{"compound": "WN deposited on GaN(000-1)", "method": "ML-DFT (r2SCAN)", "interface energy [J/m^2]": -0.4}
{"compound": "bilayer NbMoS4", "method": "ML-r²SCAN+rVV10", "remark": "this method failed a lab check", "work of separation [J/m^2]": 0.38}
{"compound": "CsLaSiO4", "space_group": "P21/c", "system": "neutral La vacancy, La-rich", "method": "ML-DFT (r2SCAN)", "ΔE_f [eV]": 14.1}
{"compound": "Mg3BeTe4", "space_group": "R3m, #160", "system": "temperature: 300", "method": "ML-r²SCAN+rVV10", "Tr(κ_L)/3 of the isotopically pure material at 300 K (BTE, r2SCAN functional) [W/(m K)]": 11}